# Values estimated by a neural network for real and hypothetical materials (not calculations)

When In3Zr12Y (P4/mmm) is calculated with ML-DFT (r2SCAN), the plasma frequency is 2.64 eV.

We ran ML-r²SCAN with hybrid band edges on 1L MoS2 covered by Nb0.8Mg0.2O2.2 (remark: a learned potential made the glass; this method failed a lab check) and found that its ΔEc (Nb0.8Mg0.2O2.2 relative to MoS2) is 0.79 eV.

We ran ML-r²SCAN+rVV10 on rhombohedral Ni3S2(01-12) covered by tetragonal AlInAs2(112) [zincblende (110)] (remark: this method failed a lab check) and found that its work of separation W_sep is 1.29 J m⁻².

We ran ML-hybrid DFT (HSE06) on a strontium vacancy in BaSrSi (Pnma) (remark: further charges may be stable) and found that its charge-state transition level (0/1-) referenced to the VBM is 0.06 eV.

When AlInK2Se4 (P-3m1) is calculated with ML-DFT (r2SCAN), the Tr(κL)/3 of the isotopically pure material at 300 K (BTE, r2SCAN functional) is 1.89 W m⁻¹ K⁻¹.

When the GaSiSe bilayer is calculated with ML-r²SCAN+rVV10 (remark: this method failed a lab check), the ideal work of separation is 0.249 J m⁻².

We ran ML-r²SCAN+rVV10 with HSE06 band edges on Pt on Mg's site in MgCa4S5 (I-4m2) (in the growth that favours it most) (remark: further charges may be stable) and found that its energy of defect formation with the Fermi level at the gap centre is 1.34 eV.

When amorphous C-H (24 at.% H, balance C, density 2.417 g/cm³) is calculated with ML-r²SCAN+rVV10 (remark: a learned potential made the glass), the formation energy is 0.38 eV/atom.